ML-DD-RSH-CAM predicts that the Al_i defect in aluminum fluoride oxide (AlOF) (space group R-3m, rhombohedral) (remark: further charges may be stable) has a transition level above valence band (0/-1) of 9.09 eV.
ML-r²SCAN with HSE06 band edges predicts that the Rh_Mg defect in BaMgO2 (space group Pnma, orthorhombic) (remark: further charges may be stable) has a transition level above valence band (0/-1) of 3.41 eV.
ML-DFT-HSE06 predicts that Pb on Bi's site in Bi2Te2S (space group R-3m) (remark: further charges may be stable) has a transition level above valence band (0/-1) of 0.00 eV.
ML-r²SCAN+rVV10 with HSE06 band edges predicts that the V_Sr defect in SrCu2Se2 (space group I41/amd, tetragonal) (remark: further charges may be stable) has a transition level above valence band (0/-1) of 0.11 eV.
ML-r²SCAN+rVV10 with HSE06 band edges gives the F_S defect in PdGeS3 (space group Pnnm, orthorhombic) (remark: further charges may be stable) a transition level above valence band (0/-1) of 1.56 eV.
ML-DD-RSH-CAM predicts that Ni on Na's site in Na2MgBS4 (space group I-4) (remark: further charges may be stable) has a transition level above valence band (0/-1) of 3.83 eV.
ML-r²SCAN with HSE06 band edges gives the V_N defect in strontium carbodiimide (SrCN2) (space group R-3m, rhombohedral) (remark: further charges may be stable) a transition level above valence band (0/-1) of 4.25 eV.
ML-r²SCAN with HSE06 band edges gives the C_Sb defect in SrSbF7 (space group P21/m, monoclinic) (remark: further charges may be stable) a transition level above valence band (0/-1) of 3.36 eV.